Rough figures, taken from calculations and perturbed at random

At the approximate HSE06 level, the O_N-Zr_Al pair in wurtzite AlN shows a pair binding energy at total charge 0 of 1.63 eV.
At the approximate HSE06 level, the Mg_Si-V_Si pair in 4H-SiC (remark: Mg_Si–v_Si(-4) may not be converged; Mg_Si–v_Si can rearrange into a lower defect; v_Si can rearrange into a lower defect) shows a binding energy of the -4 complex of -1.3 eV.
At the approximate HSE06 level, an yttrium atom occupying a zirconium site beside nitrogen replacing an oxygen atom in monoclinic ZrO2 [P21/c] shows a neutral binding energy of 2.32 eV.
According to approximate HSE06, Zr on Ga's site next to a vacancy of Ga in monoclinic Ga2O3 (remark: Zr_Ga–v_Ga(+2) can rearrange into a lower defect; the host may rearrange around Zr_Ga–v_Ga(+2); Zr_Ga–v_Ga can rearrange into a lower defect; v_Ga(+1) can rearrange into a lower defect; the host may rearrange around v_Ga(+1); v_Ga can rearrange into a lower defect) has a binding energy of the complex formed via Zr_Ga(+1) + v_Ga(+1) → Zr_Ga–v_Ga(+2) of -1.04 eV.